The numbers that follow are not calculations or measurements: all are machine-learned estimates of what the specified method would give. Some random noise has been added.

The best-site segregation energy (interface minus semiconductor interior) that surrogate DFT (r2SCAN) assigns to selenium at a site normally held by Si at the interface that Si (110) forms with Rh2Si (Co2Si type) (remark: an idealized interface) is -1.8 eV.
Within surrogate DFT (r2SCAN), the segregation energy (negative when the best interface site is more stable than a site inside the semiconductor) for substitutional tin on the Si site at the interface that Si (100) forms with Hf5Ge3 (Mn5Si3 type) (remark: an idealized interface) comes to -0.3 eV.
At the surrogate DFT (r2SCAN) level, the interface segregation energy for interstitial aluminum where ZrGe meets Si (100) (remark: an idealized interface) is -3.2 eV.
We report the surrogate DFT (r2SCAN) bulk-to-interface transfer energy (dopant energy at the best interface site minus that in the semiconductor) for an extra oxygen atom between lattice sites at an interface site in the Er/SiGe (100) stack (remark: an idealized interface) as -3.4 eV.
Based on surrogate DFT (r2SCAN), the bulk-to-interface segregation energy for one nitrogen atom in place of a host Si atom at the interface that Si (110) forms with V (remark: an idealized interface) is estimated at -3.14 eV.
The surrogate DFT (r2SCAN) solute segregation energy (energy with the dopant at its preferred interface site less that with it in the semiconductor) for one tellurium atom in place of a host Si atom at the junction of amorphous HfSiO4 and Si (100) (remark: an idealized interface; a learned potential made the glass) is -1.0 eV.
For the segregation energy (dopant energy at the best interface site minus that inside the semiconductor) of the Nb3Ga2/Si (110) heterointerface hosting substitutional phosphorus on the Si site (remark: an idealized interface), surrogate DFT (r2SCAN) yields -1.3 eV.
Surrogate DFT (r2SCAN) predicts the interface segregation energy (lowest-energy interface site minus semiconductor bulk site) for Pd2Ge (Fe2P type) on Ge (111) with a single chlorine interstitial at the interface (remark: an idealized interface) to be about -2.43 eV.
Property: energy of segregation (dopant at the optimal interface site minus dopant in the semiconductor); system: the arsenic-on-Si substitution at the Si (100) face beneath a layer of YCu5 (remark: an idealized interface); surrogate DFT (r2SCAN) value: -0.8 eV.
